Learned estimates of DFT results (not calculations)

Compound; Functional; Remark; Estimated Tauc gap [eV]
Ba-Si-O glass (cation ratio Ba:Si = 51:49); ML-r2SCAN with HSE06's shift; "a learned potential made the glass; this method failed a lab check"; 5.71
germanium-silicon-selenium glass (46 at.% Ge, 29 at.% Si and 25 at.% Se); ML-r2SCAN with HSE06's shift; "a learned potential made the glass; this method failed a lab check"; 0.84
amorphous Ge18In15S64Se3; ML-r2SCAN with HSE06's shift; "a learned potential made the glass; this method failed a lab check"; 2.27
amorphous Hf58Te42 oxynitride with 41% N; ML-r2SCAN with HSE06's shift; "a learned potential made the glass; this method failed a lab check"; 2.89
Al-Zr-Si-Ti-O glass (cation ratio Al:Zr:Si:Ti = 34:31:23:12); ML-r2SCAN with HSE06's shift; "a learned potential made the glass; this method failed a lab check"; 4.53
Ti-Nb-Zr-O glass (cation ratio Ti:Nb:Zr = 63:32:5); ML-r2SCAN with HSE06's shift; "a learned potential made the glass; this method failed a lab check"; 4.06
silicon-selenium glass (38 at.% Si and 62 at.% Se); ML-r2SCAN with HSE06's shift; "a learned potential made the glass; this method failed a lab check"; 2.53
amorphous P65Hf35 oxide; ML-r2SCAN with HSE06's shift; "a learned potential made the glass; this method failed a lab check"; 6.51